Predictions of a model fitted to DFT for known or invented materials.

| compound | theory | remark | result |
|---|---|---|---|
| amorphous aluminum titanium germanium zirconium oxide (Ti/(Al+Ti+Ge+Zr) = 0.17, Ge/(Al+Ti+Ge+Zr) = 0.15, Zr/(Al+Ti+Ge+Zr) = 0.14) | ML-r2SCAN+rVV10 | a learned potential made the glass | density 3.91 g cm⁻³ |
| NiTi on an amorphous ZrO2 substrate | ML-r²SCAN | a learned potential made the glass; this method failed a lab check | effective metal work function 3.84 eV |